Estimates from a network trained on simulations for possibly hypothetical materials (not simulated directly)

We ran ML-r2SCAN+rVV10 on Rb₂ZrHg₂Bi₂Se₉ (P2/c) and found that its predicted VBM–CBM gap is 1.2 eV. We ran ML-DFT-r2SCAN on Cs₂Am₃O₆ (C2/m) and found that its predicted VBM–CBM gap is 0.0 eV. When Al₂GaS₄ (Fd3̄m) is calculated with ML-DFT-r2SCAN, the predicted VBM–CBM gap is 0.0 eV. When ThCo₂Zn₂ (I4/mmm) is calculated with ML-DFT-r2SCAN, the predicted VBM–CBM gap is 0.0 eV.